| Crystal | Space group | System | Method | Result |
|---|---|---|---|---|
| MgNiZrO4 | Pmma | temperature: 300 K | ML-r2SCAN+U | isotopically pure lattice thermal conductivity 12.4 W/(m K) |
| La2PbTe | R-3m | (21-31) surface | ML-RPBE | adsorption energy of OH by RPBE -1.32 eV |